Machine-learning estimates, not calculations

Q: What does ML-predicted r2SCAN+rVV10 give for cubic Co2MnSi(211) grown on cubic Ir(111)?
A: The work of separation is 4.8 J/m².

Q: What does ML-predicted r2SCAN+rVV10 give for tetragonal CuAl2(110) grown on cubic ScPd3(111)?
A: The work of separation is 3.5 J/m².

Q: What does ML-predicted r2SCAN+rVV10 give for a film of Bi(0001) on MoC(10−10) (tungsten carbide type) (remark: this method has passed no lab check, and failed one on pairs that react)?
A: The work of separation is 0.9 J/m².

Q: What does ML-predicted r2SCAN+rVV10 give for cubic Pd(100) grown on orthorhombic CaAg(111)?
A: The work of separation is 3.2 J/m².

Task: estimate the ML-predicted r2SCAN+rVV10 result for cubic YIr2(100) grown on cubic K(111).
Answer: work of separation 1.4 J/m²

Task: estimate the ML-predicted r2SCAN+rVV10 result for hexagonal HfB2(10-11) grown on cubic Nb(110).
Answer: work of separation 4.2 J/m²

Q: What does ML-predicted r2SCAN+rVV10 give for tetragonal IrO2(110) grown on tetragonal PdHg(110)?
A: The work of separation is 1.6 J/m².

Task: estimate the ML-predicted r2SCAN+rVV10 result for orthorhombic TaNi3(001) grown on cubic Au(111).
Answer: work of separation 3.3 J/m²

Task: estimate the ML-predicted r2SCAN+rVV10 result for cubic Mo(100) grown on rhombohedral Ni3S2(10-11).
Answer: work of separation 3.4 J/m²

Task: estimate the ML-predicted r2SCAN+rVV10 result for cubic NdPt2(111) grown on hexagonal BaNiO3(10-10) (remark: this method failed a lab check: work of separation).
Answer: work of separation 3.4 J/m²

Task: estimate the ML-predicted r2SCAN+rVV10 result for tetragonal TaRu(101) grown on monoclinic SrNb2O6(010) (remark: this method failed a lab check: work of separation).
Answer: work of separation 2 J/m²

Q: What does ML-predicted r2SCAN+rVV10 give for Pm-3m CoAl(110) on P21/c La2Si2O7(011) (remark: this method failed a lab check: work of separation)?
A: The work of separation is 0.8 J/m².

Task: estimate the ML-predicted r2SCAN+rVV10 result for cubic RuAl(110) grown on rhombohedral NiS(02-21).
Answer: work of separation 2.8 J/m²

Q: What does ML-predicted r2SCAN+rVV10 give for orthorhombic PdGe(101) grown on orthorhombic Pt2Ge3(001)?
A: The work of separation is 2.3 J/m².

Task: estimate the ML-predicted r2SCAN+rVV10 result for orthorhombic Ni3B(001) grown on SiC(110) (F-43m) (remark: this method failed a lab check: work of separation).
Answer: work of separation 3.8 J/m²

Task: estimate the ML-predicted r2SCAN+rVV10 result for Cmcm YSi(010) on Pnma ZrPtGe(101).
Answer: work of separation 2.4 J/m²

Task: estimate the ML-predicted r2SCAN+rVV10 result for I4/mcm Zr2Si(001) on R-3m Bi(01-12).
Answer: work of separation 2.5 J/m²

Q: What does ML-predicted r2SCAN+rVV10 give for trigonal MgBr2(0001) grown on orthorhombic CaCl2(110)?
A: The work of separation is 0.1 J/m².

Q: What does ML-predicted r2SCAN+rVV10 give for monoclinic HfZrO4(001) [ferroelectric hafnia (100)] grown on tetragonal CaO2(001)?
A: The work of separation is 0.9 J/m².

Task: estimate the ML-predicted r2SCAN+rVV10 result for orthorhombic FeAl6(001) grown on cubic Rh(110).
Answer: work of separation 5.6 J/m²

Task: estimate the ML-predicted r2SCAN+rVV10 result for a film of Pb(001) on Ru-terminated RuSi(111) (caesium chloride type) (remark: this method has passed no lab check, and failed one on pairs that react).
Answer: work of separation 2 J/m²

Q: What does ML-predicted r2SCAN+rVV10 give for a film of Ca(001) on N-terminated TaN(0001) (tungsten carbide structure) (remark: this method has passed no lab check, and failed one on pairs that react)?
A: The work of separation is 4.1 J/m².

Q: What does ML-predicted r2SCAN+rVV10 give for a film of Zr(0001) on CaCO3(10−14) (calcite type) (remark: this method failed a lab check: a work of adhesion's change between two substrates)?
A: The work of separation is 1.1 J/m².

Q: What does ML-predicted r2SCAN+rVV10 give for hexagonal Nb5N6(0001) grown on cubic MgAu(110)?
A: The work of separation is 2 J/m².